Estimates, from a fitted model

# ML-estimated thermal conductivity [W/mK]; ML-estimated rigidity modulus [gigapascals]; ML-estimated enthalpy of formation from the elements [eV atom⁻¹]
Ca0.974Sr0.03Mg0.982Fe0.011Mn0.003C2O6: 5.3 46.2 -2.4
strontium copper sulfide SrCu2S2: 1.56 33.1 -1.1
Co2GeMoO6: 4.51 63 -1.7
intermetallic BaFe2Ru (Pbcm, #57): 5.8 24.2 0.11
Si3P4: 12.0 44.2 -0.23
Ga0.5S2Si0.5: 3.26 17.0 -0.8
Ge2.25Si0.75C3.71O0.22: 52 130 0.06
cesium lithium selenide CsLi5Se3: 1.92 18.2 -1.4
samarium hafnium selenide Sm2Hf2Se7: 0.84 32.7 -1.8
Sr2SiTe2S2: 0.86 17.9 -1.5
ordered Zn0.5Hg1.5SF2: 0.67 18.2 -1.4
Sm6Ge4S17: 1.23 27.8 -1.5
CuBiSeCl2 (Cmcm): 0.82 17.6 -0.68
Be2Si11N16: 27.7 136 -1.3
KBa2Ag3B4S10: 0.66 13.9 -1.0
copper cobalt tin sulfide CuCo1.2Sn0.8S4: 2.20 35.4 -0.53
Nb2PdS0.06Se5.94 (C2/m, #12): 4.77 21.3 -0.75
O3Ru2: 26.0 95 -1.0
Co3Sb2S2: 2.70 56 -0.39
ZnSiPTa: 16.5 81 -0.50
LaNi5P2.9Sb0.1: 7.9 70 -0.8
GaSiTe3: 1.06 15.7 -0.30
cadmium magnesium sulfide Cd0.6Mg0.4S: 4.35 17.9 -1.1
scandium cerium selenide ScCeSe3: 1.13 32.4 -2.1